Estimated by a model fitted to DFT

ML-r2SCAN+rVV10 predicts that Pm-3m FeRh(100) on Fm-3m Rb2TeCl6(111) (remark: this method failed a lab check: work of separation) has an ideal work of separation (W_sep) of 1.88 J m⁻².